At the ML-r2SCAN+rVV10 level, Cu(111) on Ni2Si(210) (Co2Si structure) (remark: this method failed a lab check) shows a work of separation of 3.44 J/m2.
According to ML-r2SCAN+rVV10, Pmc21 AlGaN2(010) [wurtzite (10-10)] on I-42d CuGaS2(110) (remark: this method failed a lab check) has a work of separation of 1.31 J/m2.
At the ML-HSE06 level, substitutional Mg on the Al site (Mg(Al)) in rhombohedral aluminum carbide Al₄C₃ [R3̄m, #166] (remark: further charges may be stable) shows a charge-state transition level (0/-) referenced to the VBM of 0.03 eV.
At the ML model of a learned potential level, amorphous Ge30Si8Te62 shows a specific mass of 5.06 g/cm3.
At the ML-r2SCAN+rVV10 with HSE06 band edges level, Fm3̄m Ac(110) on a P4̄m2 AlInAs₂(100) [zincblende (110)] substrate, fit 4 (remark: this method failed a lab check) shows an n-SBH of 0.51 eV.
At the ML-r²SCAN level, tetragonal Y₄GaCuPd₂Pt₁₁Rh [P4/mmm, #123] shows a Drude plasma energy ħΩ_p of 3.49 eV.
At the ML-r²SCAN level, monoclinic BaAu(SeO₃)₂ [C2/c, #15] shows a CBM effective mass of 10.6 m_0.
According to ML-r2SCAN+rVV10, tetragonal lanthanum rhodium gold antimonide LaRhAuSb₂ [P4/nmm, #129] has a ΔHf of -0.83 eV/atom.
At the ML-r²SCAN level, orthorhombic strontium silver lead oxide Sr₄Ag₃Pb₂O₉ [I2₁2₁2₁, #24] shows a G-modulus of 35.1 GPa.
According to ML-r2SCAN+rVV10 with HSE06 band edges, the ZrC(100)/BiOCl monolayer contact (remark: this method failed a lab check) has an n-SBH of -0.35 eV.
At the ML-r2SCAN+U level, monoclinic magnesium manganese tungsten oxide Mg₂MnWO₆ [P2₁/c, #14] shows a predicted Eg of 2.12 eV.
At the ML-r²SCAN level, largely disordered NiZr on top of a-Al₂O₃, with 2 interfacial O atoms per nm² (remark: a learned potential made the glass) shows an unrelaxed work of separation of 3.59 J/m2.